Estimated by a model fitted to DFT

cubic C in Fd-3m, vacancy complexed with an interstitial manganese atom / ML-HSE06 (remark: shallow levels aren't counted) / double acceptor level (-1/-2) above E_v 5.05 eV
AlN, aluminum-site boron complexed with aluminum-site tin / ML-predicted HSE06 (remark: shallow levels aren't counted) / transition level (+1/-1) above E_v 4.27 eV
baddeleyite-type HfO2, oxygen-site fluorine complexed with hafnium-site potassium / ML-HSE06 (remark: shallow levels aren't counted) / double donor level (+2/+1) above E_v 0.61 eV
alpha-quartz SiO2 in P3221, N on O's site next to Na on Si's site / estimated HSE06 (remark: shallow levels aren't counted) / donor level (+1/0) above E_v 1.92 eV
MgO, magnesium-site gallium complexed with oxygen-site phosphorus / ML-estimated HSE06 (remark: shallow levels aren't counted) / transition level (0/-2) above E_v 6.14 eV
h-BN, boron-site iron complexed with boron-site niobium / ML-predicted HSE06 (remark: shallow levels aren't counted) / donor level (+1/0) above E_v 2.85 eV
rutile GeO2 in P42/mnm, Sc on Ge's site next to Sr on Ge's site / estimated HSE06 (remark: shallow levels aren't counted) / donor level (+1/0) above E_v 0.64 eV
4H-SiC, silicon-site lutetium complexed with an interstitial fluorine atom / surrogate HSE06 (remark: shallow levels aren't counted) / donor level (+1/0) above E_v 0.6 eV
alpha-Al2O3 in R-3c, Se on O's site next to interstitial vanadium (V, which isn't a vacancy) / surrogate HSE06 (remark: shallow levels aren't counted) / double donor level (+2/+1) above E_v 4.17 eV
beta-Si3N4 in P6_3/m, vacancy on the silicon sublattice complexed with an interstitial potassium atom / ML-estimated HSE06 (remark: shallow levels aren't counted) / acceptor level (0/-1) above E_v 1.03 eV
cubic Y2O3 in Ia-3, Sn on Y's site next to W on Y's site / ML-estimated HSE06 (remark: shallow levels aren't counted) / acceptor level (0/-1) above E_v 4.65 eV
monoclinic ZrO2 in P21/c, Fe on Zr's site next to Li on Zr's site / ML-estimated HSE06 (remark: shallow levels aren't counted) / double donor level (+2/+1) above E_v 0.47 eV
monoclinic ordered Hf0.5Zr0.5O2 in Pc, hafnium-site sodium complexed with zirconium-site sodium, atomically ordered alloy / ML-HSE06 (remark: shallow levels aren't counted) / transition level (-2/-4) above E_v 1.91 eV
zircon-type HfSiO4, silicon-site zinc complexed with an interstitial cobalt atom / ML-HSE06 (remark: shallow levels aren't counted) / double acceptor level (-1/-2) above E_v 6.43 eV
GaN, gallium-site copper complexed with gallium-site indium / ML-predicted HSE06 (remark: shallow levels aren't counted) / acceptor level (0/-1) above E_v 0.71 eV
Si, bismuth on a lattice site complexed with an interstitial potassium atom / ML-predicted HSE06 (remark: shallow levels aren't counted) / transition level (+2/0) above E_v 0.91 eV
hexagonal La2O3 in P-3m1, Ga on O's site next to Sr on La's site / ML-HSE06 (remark: shallow levels aren't counted) / acceptor level (0/-1) above E_v 3.2 eV
2H-MoS2 in P6_3/mmc, molybdenum-site indium complexed with sulfur-site phosphorus / surrogate HSE06 (remark: shallow levels aren't counted) / acceptor level (0/-1) above E_v 0.21 eV
2H-WSe2, tungsten-site magnesium complexed with an interstitial sodium atom / surrogate HSE06 (remark: shallow levels aren't counted) / donor level (+1/0) above E_v 0.09 eV
sphalerite (ZnS), zinc-site sodium complexed with an interstitial nitrogen atom / ML-predicted HSE06 (remark: shallow levels aren't counted) / donor level (+1/0) above E_v 0.62 eV
rhombohedral LaAlO3 in R-3c, Ca on La's site next to interstitial vanadium (V, which isn't a vacancy) / estimated HSE06 (remark: shallow levels aren't counted) / donor level (+1/0) above E_v 3.64 eV
zinc-blende Si0.5Ge0.5, silicon-site gold complexed with germanium-site tin, atomically ordered alloy / ML-HSE06 (remark: shallow levels aren't counted) / double acceptor level (-1/-2) above E_v 0.95 eV